C14H14BrFO [P1] / ML-HSE / estimated energy gap: 4.53 eV
ordered Sr0.5Ca0.5Sn2S5 [Pccn] / ML-r²SCAN / isotopically pure average lattice thermal conductivity at 300 K (r2SCAN, BTE): 1.16 W m⁻¹ K⁻¹
LiMg2IO6 [R3], Sb substitutional on Li (Sb_Li) / ML-DD-RSH-CAM (remark: further charges may be stable) / transition level ε(0/-1) measured from the VBM: 5.92 eV
BaCuPH [P4/nmm] / ML-r2SCAN+rVV10 / elastic shear modulus: 31.0 GPa
HfO2-SiO2-Al2O3 glass (molar ratio 81.9:14.5:3.6) / ML-r²SCAN (remark: a learned potential made the glass) / static k value: 15.7
solid solution of sodium in aluminum at a temperature of 550 K / ML-r²SCAN / free energy of solute segregation to grain boundaries: -0.81 eV
Sr2PF [Cmce], (110) surface, from the bulk band edges / ML-r2SCAN+rVV10 / valence band maximum below the vacuum level: 2.93 eV
Sc5Sn3–6H-SiC(000-1) interface / ML-r²SCAN / interfacial energy γ: 1.37 J/m^2
Li2Tc4O9 [C2/c] / ML-DD-r2SCANH with spin-orbit coupling / estimated energy gap: 2.25 eV
Ta2O5-SiO2-P2O5 glass (molar ratio 31.2:55.1:13.8) / ML-r2SCAN+rVV10 (remark: a learned potential made the glass) / formation energy per atom (E_form): -2.85 eV/atom
HfO2-TiO2-Y2O3-SiO2 glass (molar ratio 64.9:19.1:6.4:9.6) / ML-r2SCAN+rVV10 (remark: a learned potential made the glass) / modulus of elasticity: 133 GPa
Ba2Si(CN2)4 [I-42m] / ML-r2SCANh / electronic contribution to the dielectric constant: 3.05